Values estimated by a neural network for possibly hypothetical materials (not first-principles results)

## amorphous SiO2/HfO2 stack with an oxide layer whose cations are 75% technetium and 25% yttrium
ML-r2SCAN results
remark: a learned potential made the glass; this method failed a lab check; the HfO2 is largely crystalline
Vth shift: -0.247 V

## a-Y0.49Si0.46Ti0.05O1.76
ML-r2SCAN results
remark: a learned potential made the glass
ΔE_form: -3.38 eV/atom

## Pm-3m SrHg(110) on Pnma P2O5(100)
ML-r2SCAN+rVV10 with HSE06 band edges results
remark: this method failed a lab check
electron barrier height: 0.73 eV

## amorphous silicon tantalum oxynitride (Ta/(Si+Ta) = 0.47, N/(N+O) = 0.33)
ML-r2SCAN results
remark: a learned potential made the glass
ΔE_form: -2.20 eV/atom

## Zr3AlN(010)/In(101) stack
ML-r2SCAN+rVV10 results
remark: this method failed a lab check
interface separation energy: 2.84 J/m²

## VTi3 (P63/mmc), (10-10) surface
ML-r2SCAN results
workfunction: 3.91 eV

## rhombohedral BaScZnGa3Cu10 (R-3m, No. 166)
ML-r2SCAN, quasi-harmonic to first order results
average linear CTE at room temperature (r2SCAN): 17.1 ppm/°C

## orthorhombic Ta2SeC(101) (Cmcm, No. 63)
ML-PBEsol results
workfunction: 3.90 eV

## monoclinic HfWS5 (P2/c, No. 13)
ML-r2SCAN+U results
shear modulus: 17.3 GPa

## Mg(0001)–ML Bi2Se3 interface
ML-r2SCAN+rVV10 results
unrelaxed interfacial cleavage energy: 2.07 J/m²

## amorphous La93Si5B2 oxynitride with 46% N
ML-r2SCAN+rVV10 results
remark: a learned potential made the glass
mass density ρm: 6.01 g cm⁻³

## tetragonal LaY2Ag3 (P4/mmm, No. 123)
ML-r2SCAN results
predicted band-gap energy: 0.00 eV